Task: estimate the ML-r²SCAN and r²SCAN+rVV10 result for magnesium selenide in P63mc, No. 186.
Answer: static k value 7

Q: What does ML-r²SCAN+rVV10 give for barium iodate in C2/c, No. 15?
A: The static k value is 10.

Task: estimate the ML-DFT-HSE06 result for Nb3(PO4)2 in P21/c, No. 14.
Answer: static k value 8

Task: estimate the ML-DFT-r2SCAN result for Bi2Mg4O9 in P-3c1, No. 165.
Answer: static k value 11

Q: What does ML-DFT-r2SCAN give for BaMgTe2 in R-3m, No. 166?
A: The static k value is 19.

Q: What does ML-r²SCAN and r²SCAN+rVV10 give for ordered NbVTe4.5S4.5 in P-1, No. 2?
A: The static k value is 13.

Task: estimate the ML-DFT-r2SCAN result for As2ScInO6 in R3.
Answer: static k value 10

Task: estimate the ML-DFT-r2SCAN result for SrTiBi3BO9 in P21/c.
Answer: static k value 36

Q: What does ML-r²SCAN and r²SCAN+rVV10 give for Rb3Bi2H3I6 in P-4m2?
A: The static k value is 14.

Q: What does ML-HSEsol give for RbCr5S8 in C2/m?
A: The static k value is 12.

Task: estimate the ML-r²SCAN+U and HSE06 result for MnH2P2O7 in C2/c.
Answer: static k value 6.4

Q: What does ML-DFT-r2SCAN give for Ni8B2PdO14 in P4122, No. 91?
A: The static k value is 11.

Q: What does ML-r²SCAN and r²SCAN+rVV10 give for Ga2GeTe in I-42d, No. 122?
A: The static k value is 16.

Q: What does ML-r²SCAN and r²SCAN+rVV10 give for Ra2Sr3Se5S15 in Pnma, No. 62?
A: The static k value is 11.

Task: estimate the ML-r²SCAN and r²SCAN+rVV10 result for SrYCuS3 in Pnma, No. 62.
Answer: static k value 13

Task: estimate the ML-DFT-r2SCAN result for Na2LiCe3S6 in C2/m.
Answer: static k value 16

Q: What does ML-r²SCANh give for Sr6LaAl(BO3)6 in R-3, No. 148?
A: The static k value is 11.

Task: estimate the ML-r²SCAN+U result for Pb2TeO5 in C2/m.
Answer: static k value 30

Task: estimate the ML-r²SCAN+U and HSE06 result for Na3V2Cr4O12 in P21/c, No. 14.
Answer: static k value 11

Q: What does ML-r²SCAN and HSE06 give for Dy6ReO12 in R-3, No. 148?
A: The static k value is 20.

Task: estimate the ML-r²SCANh result for ordered Ge0.1Si0.9 in I-4, No. 82.
Answer: static k value 11

Q: What does ML-r²SCANh give for Eu5Mg2Zn3As5O5 in P21?
A: The static k value is 18.

Task: estimate the ML-DFT-r2SCAN result for Mg7USn7N16 in P3121, No. 152.
Answer: static k value 14

Q: What does ML-DFT-r2SCAN give for ordered Zn0.5Hg0.5O in R3m, No. 160?
A: The static k value is 14.